{"compound": "a-Ge₂₄Sb₆Se₇₀ (at.%)", "method": "ML-r²SCAN with HSE06's shift", "remark": "a learned potential made the glass; this method failed a lab check", "estimated E_Tauc [eV]": 1.68}
{"compound": "interface of β-AlGaO₃ with β-In₀.₂₅Ga₁.₇₅O₃, coherently strained to (−201)-oriented β-AlGaO₃", "method": "an ML model of a dielectric-dependent hybrid with spin–orbit coupling", "remark": "this method failed a lab check", "band offset CBM(second layer) − CBM(first layer) [eV]": -1.00}
{"compound": "(2-1-12) As1 Cs1 O6 Te1 surface", "space_group": "P312, no. 149", "method": "ML-DFT-r2SCAN", "E_vac − E_VBM [eV]": 6.64}
{"compound": "K1 Lu1 Se3 Zn1", "space_group": "Cmcm, no. 63", "method": "ML-r²SCAN+rVV10", "average lattice thermal conductivity κL at 300 K without isotope scattering (Boltzmann transport equation, r2SCAN) [W/(m K)]": 1.73}
{"compound": "Ti3Sn7O20", "space_group": "Cmmm", "system": "In on Sn's site", "method": "ML-r²SCAN with HSE06 band edges", "remark": "further charges may be stable", "(+/0) charge transition level above the VBM [eV]": 0.29}
{"compound": "ZrOs₂/AlGaN₂(0001) metal-semiconductor junction", "method": "ML-r²SCAN with HSE06 band edges", "remark": "this method failed a lab check", "ΦBn [eV]": 1.02}
{"compound": "Co1 F1 Ni1 O2", "space_group": "Cm, no. 8", "method": "ML-r²SCAN+rVV10", "shear modulus [GPa]": 72}
{"compound": "Au8 Ni1", "space_group": "I4/mmm, no. 139", "method": "ML-DFT-r2SCAN", "intrinsic resistivity at 300 K [μΩ·cm]": 7.1}
{"compound": "C5 Ca4 N10 Zn1", "space_group": "Pnma, no. 62", "method": "ML-r²SCANh", "static εr": 8.8}
{"compound": "Al1 Rh8", "space_group": "I4/mmm, no. 139", "method": "ML-DFT-r2SCAN", "ħω_p [eV]": 4.73}
{"compound": "C22H14F2", "space_group": "I212121", "system": "(001) surface, from the bulk band edges", "method": "ML-r²SCAN+rVV10", "E_vac − E_VBM [eV]": 5.55}
{"compound": "(10-13) Ga7 In2 surface", "space_group": "P-31m, no. 162", "method": "ML-RPBE", "E_ads(O) from RPBE [eV]": 0.29}